Estimated by a model fitted to DFT

fcc Pt(110) deposited on tetragonal BaSrTi2O6(100) [perovskite (110)] | ML-predicted r2SCAN+rVV10 (remark: this method failed a lab check: work of separation) | work of separation 1.7 J/m²
cubic Laves phase HfMo2(110) deposited on cubic KBr(110) | ML-predicted r2SCAN+rVV10 (remark: this method failed a lab check: work of separation) | work of separation 0.7 J/m²